Surrogate-model predictions for known or invented materials (not simulated directly):

We ran ML-r2SCAN+rVV10 on amorphous Sn63In20Ni10Zn7 oxide (remark: a learned potential made the glass) and found that its average bond distance is 2.08 angstrom. When PbTeO3 (P21/m) is calculated with ML-DFT (r2SCAN), the mean longitudinal optical phonon energy is 36 meV. We ran ML-DFT (r2SCAN) on Rh2NiSi (Fm-3m, #225) and found that its absorptive part ε2 of the complex permittivity for 633 nm light is 25. When Ba2MnBiO6 (C2/m, #12) is calculated with ML-hybrid DFT (HSE06), the estimated SOC-corrected minimum direct gap is 1.5 eV. We ran ML-r2SCAN+rVV10 on Y3RuBi (P21/m, #11) and found that its ωp,min is 1.6 eV. We ran ML-DFT (r2SCAN) on Y2GaIrRuRh3 (R-3m, #166) and found that its visible transmittance T_vis at a film thickness of 10 nm is 20 %. When the (112) surface of Cd2TeS (P-4m2) (from the bulk band edges) is calculated with ML-r2SCAN+rVV10, the electron affinity is 4.7 eV. When U2H2SeS2 (R-3m, #166) is calculated with ML-r2SCAN+rVV10, the magnetization is 0.38 T. When Ta7V8PbC16 (P-1, #2) is calculated with ML-DFT (r2SCAN), the DOS at EF is 0.38 per eV per atom. We ran ML-DFT (r2SCAN) on Hg3BCNCl2 (Pnma, #62) and found that its hole effective mass along [001] is 1.7 mₑ. When NiCuMg (Cm, #8) is calculated with ML-DFT (r2SCAN), the localized surface plasmon resonance quality factor −ε1/ε2 at 633 nm is 0.5. When Tc3NiGe (P21/m, #11) is calculated with ML-DFT (r2SCAN) (remark: probably metallic, and in good metals electrons carry most of the heat), the lower limit of lattice thermal conductivity is 1.2 W/mK. When Sr4CSb2 (I4/mmm, #139) is calculated with ML-DFT (r2SCAN), the smallest eigenvalue of the unscreened plasma frequency tensor is 1.1 eV. When K5Co8S10 (P1, #1) is calculated with ML-DFT (r2SCAN), the C33 is 55 GPa. We ran ML-DFT (r2SCAN) on Ge5Al (P21/m, #11) and found that its interband contribution to ε2 at 1.25 eV is 5.8. We ran ML-DFT (r2SCAN) on Th3Ge2 (R-3m) and found that its bulk modulus divided by modulus of rigidity is 1.9. When Mn3FeNi4PdAu3 (Pmmm) is calculated with ML-DFT (r2SCAN), the DOS at the Fermi level (SOC included) is 0.45 per eV per atom. We ran ML-DFT (r2SCAN) on La2Mg3AgAl4 (P-4m2, #115) and found that its volume-normalised absorption cross-section of a small spherical particle in water over 700–1350 nm is 5.3 μm²/μm³. When LaYCo2Si4 (Amm2) is calculated with ML-DFT (r2SCAN), the ρ·λ is 17 ×10⁻¹⁶ Ω m². When Ni8Y8SeI (P4, #75) is calculated with ML-DFT (r2SCAN), the lowest plasmon energy ħω_pl is 13 eV. When Ru5Ga (Cmmm, #65) is calculated with ML-DFT (r2SCAN), the transverse acoustic velocity is 3.4 km/s. When Ca2CoNbO6 (Pm, #6) is calculated with ML-r2SCAN+U, the electron DOS effective mass is 2.3 mₑ. We ran ML-DFT (r2SCAN) on LaIn3 (Pm-3m) and found that its vibrational Helmholtz energy A_vib at 298 K is -68 meV/atom. When La4AlZnRu (Cmmm, #65) is calculated with ML-DFT (r2SCAN), the modulus of elasticity in tension is 51 GPa.